# Values estimated by a neural network for known or invented materials (not calculations)

We ran ML-r2SCAN with HSE06 band edges on the O self-interstitial (O_i) in calcium titanium oxide CaTi2O5 (P-1, No. 2) (remark: further charges may be stable) and found that its transition level above valence band (0/-1) is 2.37 eV.

We ran ML-r2SCAN+rVV10 on the platinum magnesium telluride Pt2MgTe6 (C2/m, No. 12) and found that its energy of formation is -0.43 eV/atom.

We ran ML-r2SCAN+rVV10 with HSE06 band edges on a bcc W(110)/InGaO3(11-20) stack (remark: this method failed a lab check) and found that its electron barrier is -0.18 eV.

When the barium magnesium bismuth fluoride BaMgBiF (P4/nmm, No. 129) is calculated with ML-hybrid DFT (HSE06), the predicted band gap is 1.49 eV.

We ran ML-DFT (r2SCAN) on a (110)-oriented SrGdAlTiO6 surface (F-43m, No. 216) and found that its ionization energy is 6.43 eV.

We ran ML-HSE06 + SOC on the Hg0.5625Cd0.4375S0.75Se0.25/HgMgTe (Hg content 50%) interface, pseudomorphic on Hg0.3125Mg0.6875Te(001) (remark: this method failed a lab check) and found that its hole barrier from the first layer into the second is -0.25 eV.

When the (12-1) surface of La6Au2N (P21/c) is calculated with ML-DFT (r2SCAN), the surface energy is 0.82 J/m2.

We ran ML-DFT (r2SCAN) on the (100) surface of La2CuPt2 (C2/m) and found that its work function is 2.76 eV.

We ran ML-r2SCAN+rVV10 on Ba3In2Ge3 (Cmcm) and found that its energy of formation is -0.62 eV/atom.

We ran ML-DFT (r2SCAN) on a (110)-oriented intermetallic ScTi2Pb surface (Cmcm, No. 63) and found that its adsorption energy of NH2 by r2SCAN is -1.83 eV.

We ran ML-DFT (r2SCAN) on a-Ta18.8Sr8.6Ge5.6O66.9 (remark: a learned potential made the glass) and found that its static dielectric constant is 14.5.

We ran ML-HSE06 + SOC on the MgSeTe (Te content 87.5%)/Hg0.3125Cd0.625Mg0.0625Se0.0625Te0.9375 interface, pseudomorphic on ZnTe(001) (remark: this method failed a lab check) and found that its electron barrier from the first layer into the second is -1.25 eV.